# Predictions of a model fitted to DFT for materials that may not exist

rhombohedral Sr₃ScRhO₆ in R3̄c, #167, T = 300 K by ML-DFT (r2SCAN) => c-axis lattice thermal conductivity 10.1 W m-1 K-1
orthorhombic ZnAuF₅ in Cmcm, #63, T = 300 K by ML-DFT (r2SCAN) => c-axis lattice thermal conductivity 2.67 W m-1 K-1
orthorhombic SrGaHfO₆ in Amm2, #38, T = 300 K by ML-DFT (r2SCAN) => c-axis lattice thermal conductivity 2.29 W m-1 K-1
monoclinic HgBeSe₂ in C2/c, #15, T = 300 K by ML-r2SCAN+rVV10 => c-axis lattice thermal conductivity 1.55 W m-1 K-1
orthorhombic Sr₆Li₄Po₂Ge₃S₁₈ in Pnma, #62, T = 300 K by ML-r2SCAN+rVV10 => c-axis lattice thermal conductivity 1.01 W m-1 K-1
tetragonal Ba₃GeS₅ in I4/mcm, #140, T = 300 K by ML-r2SCAN+rVV10 => c-axis lattice thermal conductivity 0.83 W m-1 K-1
LiPaUO6 in P321, at 300 K by ML-DFT (r2SCAN) => c-axis lattice thermal conductivity 3.37 W m-1 K-1
orthorhombic La₃ScO₆ in Cmc2₁, #36, T = 300 K by ML-DFT (r2SCAN) => c-axis lattice thermal conductivity 3.29 W m-1 K-1
Cd2MgTe3 in Cc, at 300 K by ML-r2SCAN+rVV10 => c-axis lattice thermal conductivity 3.7 W m-1 K-1
spodumene (LiAlSi₂O₆), T = 300 K by ML-DFT (r2SCAN) => c-axis lattice thermal conductivity 6.6 W m-1 K-1
monoclinic NaLiCrCoO₄ in P2/c, #13, T = 300 K by ML-DFT (r2SCAN) => c-axis lattice thermal conductivity 12.2 W m-1 K-1
triclinic CaGe₂O₅ in P1̄, #2, T = 300 K by ML-DFT (r2SCAN) => c-axis lattice thermal conductivity 6.7 W m-1 K-1
monoclinic Cu₂CdGeSe₂S₂ in Pm, #6, T = 300 K by ML-DFT (r2SCAN) => c-axis lattice thermal conductivity 3.13 W m-1 K-1
trigonal HgZnO₂ in P3m1, #156, T = 300 K by ML-r2SCAN+rVV10 => c-axis lattice thermal conductivity 4.9 W m-1 K-1
hexagonal Ca₃SbYO₃ in P6₃/mmc, #194, T = 300 K by ML-DFT (r2SCAN) => c-axis lattice thermal conductivity 2.93 W m-1 K-1
triclinic PbHfSi₂O₇ in P1̄, #2, T = 300 K by ML-DFT (r2SCAN) => c-axis lattice thermal conductivity 1.93 W m-1 K-1
monoclinic Cu₂NiSnO₄ in P2/m, #10, T = 300 K by ML-r2SCAN+U => c-axis lattice thermal conductivity 32.7 W m-1 K-1
orthorhombic CdPtO₃ in Ima2, #46, T = 300 K by ML-DFT (r2SCAN) => c-axis lattice thermal conductivity 10.8 W m-1 K-1
GdNiO2(O2) in P-1, at 300 K by ML-r2SCAN+U => c-axis lattice thermal conductivity 6.3 W m-1 K-1
NiNbSbO6 in P-31c, at 300 K by ML-r2SCAN+U => c-axis lattice thermal conductivity 5.6 W m-1 K-1
monoclinic Li₂U₄W₄O₂₅ in C2/c, #15, T = 300 K by ML-DFT (r2SCAN) => c-axis lattice thermal conductivity 1.58 W m-1 K-1
monoclinic Zn₈PdSe₁₂ in P2₁/m, #11, T = 300 K by ML-r2SCAN+rVV10 => c-axis lattice thermal conductivity 1.83 W m-1 K-1
Y10Sc5In3Ir2O30 in C2/c, at 300 K by ML-DFT (r2SCAN) => c-axis lattice thermal conductivity 4.3 W m-1 K-1
monoclinic BeCdZn₂P₄ in P2₁, #4, T = 300 K by ML-DFT (r2SCAN) => c-axis lattice thermal conductivity 3.52 W m-1 K-1
triclinic Ba₅V₃O₁₂F in P1, #1, T = 300 K by ML-DFT (r2SCAN) => c-axis lattice thermal conductivity 0.98 W m-1 K-1
tetragonal InGeNbO₆ in P4₂nm, #102, T = 300 K by ML-DFT (r2SCAN) => c-axis lattice thermal conductivity 11.1 W m-1 K-1
orthorhombic SrB₂Se₄ in Cccm, #66, T = 300 K by ML-DFT (r2SCAN) => c-axis lattice thermal conductivity 2.84 W m-1 K-1
Sr5V3O12Br in P63/m, at 300 K by ML-DFT (r2SCAN) => c-axis lattice thermal conductivity 1.08 W m-1 K-1
rhombohedral Ca₂Bi₁₈Mo₃O₄₂ in R3̄, #148, T = 300 K by ML-DFT (r2SCAN) => c-axis lattice thermal conductivity 1.10 W m-1 K-1
tetragonal KScZrO₄ in P4̄2₁m, #113, T = 300 K by ML-DFT (r2SCAN) => c-axis lattice thermal conductivity 1.62 W m-1 K-1
triclinic Ba₃SiSb₄Te₁₃O₂ in P1̄, #2, T = 300 K by ML-DFT (r2SCAN) => c-axis lattice thermal conductivity 0.37 W m-1 K-1
Na2BiTeO4F3 in P1, at 300 K by ML-DFT (r2SCAN) => c-axis lattice thermal conductivity 1.53 W m-1 K-1